At the ML-r²SCAN with hybrid band edges level, amorphous Hf0.8Mg0.2O1.8 on 4H-SiC (remark: a learned potential made the glass; this method failed a lab check) shows a barrier height for electrons going from 4H-SiC to Hf0.8Mg0.2O1.8 of 0.90 eV.